# Machine-learning estimates for real and hypothetical materials (not first-principles results)

At the ML-r²SCAN+rVV10 level, the (101) surface of C3H8Cl5N2NaCo2Os [P-1] (from the bulk band edges) shows an ionization energy of 5.4 eV. At the ML-r²SCAN with HSE06 band edges level, ScH2 on Ga2AsSb(001) (remark: this method failed a lab check) shows an n-type SBH of 0.0 eV. At the ML-HSE06 level, Mn12O5F19 [No. 1] shows an estimated band-gap energy of 1.4 eV. According to ML-r2SCAN, a V(Pd)× center in Pd4LaSi2 [No. 136] (Pd-rich) has a defect formation energy of 1.7 eV. At the ML-r²SCAN+rVV10 level, amorphous As49Te29Se22 (remark: a learned potential made the glass) shows a material density of 5.0 g cm⁻³. According to ML-r2SCAN, BeAu on a 6H-SiC(000-1) substrate has a specific interface energy γi of 1.5 J m-2. At the ML-r²SCAN+rVV10 level, amorphous Si0.91Ta0.09O0.215N1.22 (remark: a learned potential made the glass) shows a Young modulus of 220 GPa. At the ML-r²SCAN+rVV10 level, SnHgLi2Te4 [No. 31] shows a hole effective mass mh* of 0.7 m_0.